Estimated by a model fitted to DFT

Task: estimate the estimated r²SCAN result for migration of the Te_O–v_O pair in garnet Y3Al5O12 (neutral charge state).
Answer: migration barrier 3.86 eV

Task: estimate the ML-estimated r²SCAN result for migration of the Sb_Al–v_Al pair in corundum aluminum(III) oxide (1- charge state).
Answer: migration barrier 2.59 eV

Task: estimate the estimated r²SCAN result for carbon interstitial migration in bixbyite scandium sesquioxide (2+ charge state).
Answer: migration barrier 1.77 eV

Task: estimate the ML-r²SCAN result for vanadium interstitial migration in zinc-blende cadmium(II) telluride (neutral charge state).
Answer: migration barrier 0.72 eV

Task: estimate the ML-estimated r²SCAN result for carbon interstitial migration in rutile germanium(IV) oxide (2+ charge state).
Answer: migration barrier 1.54 eV

Task: estimate the ML-predicted HSE06 result for migration of the Cu_Mg–v_Mg pair in rock-salt magnesium monoxide (3- charge state).
Answer: migration barrier 1.79 eV

Q: What does ML-estimated HSE06 give for cobalt interstitial migration in wurtzite gallium mononitride (neutral charge state)?
A: The migration barrier is 0.71 eV.

Task: estimate the estimated r²SCAN result for nitrogen interstitial migration in 4H-carborundum (3+ charge state).
Answer: migration barrier 1.59 eV

Task: estimate the ML-r²SCAN result for migration of the C_As–v_As pair in zinc-blende gallium monoarsenide (1- charge state).
Answer: migration barrier 2.47 eV

Q: What does estimated HSE06 give for iron interstitial migration in bulk 2H-tungsten(IV) selenide (2+ charge state)?
A: The migration barrier is 0.99 eV.

Task: estimate the estimated HSE06 result for Mg migration by the interstitial mechanism in HfO2 (Pca21) (polar orthorhombic, charge 0).
Answer: migration barrier 2.04 eV

Task: estimate the ML-estimated HSE06 result for copper interstitial migration in bixbyite yttrium sesquioxide (1- charge state).
Answer: migration barrier 1.31 eV

Q: What does ML-r²SCAN give for As migration by the interstitial mechanism in ZnSe (F-43m) (zinc-blende, charge +1)?
A: The migration barrier is 0.61 eV.